Rough figures, taken from calculations and perturbed at random

At the approximate HSE06 level, tin substituting for hafnium paired with tungsten at a hafnium site in monoclinic HfO2 (space group P21/c) shows a thermodynamic +1/0 level above the valence band of 3.85 eV.
According to approximate HSE06, Ge on the Ga sublattice adjacent to Ge occupying one Ga site in β-Ga2O3 (remark: at or just beyond a band edge in HSE06) has a thermodynamic charge transition level (+2/0) from the valence band of 3.88 eV.
According to approximate HSE06, the Fe_Ga-V_Ga complex in wurtzite GaN has a thermodynamic -1/-2 level above the valence band of 2.11 eV.
According to approximate HSE06, the As_C substitutional defect in the first coordination shell of one As atom in place of a host C atom in cubic diamond (C) (remark: As_C–As_C(0) has rearranged away from the named sites; the host may rearrange around As_C–As_C(0); As_C–As_C(0) may not be converged) has a +2/0 level, VBM-referenced of 3.27 eV.
At the approximate HSE06 level, a single Ge atom replacing Al adjacent to a single Hf atom replacing Al in α-Al2O3 shows a E(+2/0) − E_VBM of 4.63 eV.
At the approximate HSE06 level, a V_Si vacancy beside an Al_Si substitution in 4H-SiC (remark: Al_Si–v_Si(+1) can rearrange into a lower defect; Al_Si–v_Si(0) can rearrange into a lower defect; Al_Si–v_Si can rearrange into a lower defect; at or just beyond a band edge in HSE06) shows a transition level above valence band (+1/0) of 0.06 eV.
At the approximate HSE06 level, the Si_N-V_N pair in beta-Si3N4 shows a transition level above valence band (+3/+2) of -0.06 eV.
At the approximate HSE06 level, the first-neighbour pair formed by the V_Ti defect and one H atom in an interstitial position in rutile TiO2 (remark: sensitive to the host's soft mode; the host may rearrange around v_Ti–H_i(+1)) shows a transition level for +1/-3 relative to the VBM of 0.9 eV.
At the approximate HSE06 level, Al substituting for Si with N substituting for O as its nearest neighbour in HfSiO4 (space group I41/amd) (remark: the host may rearrange around Al_Si–N_O(+2)) shows a ε(+2/-1) above the valence band maximum of 2.36 eV.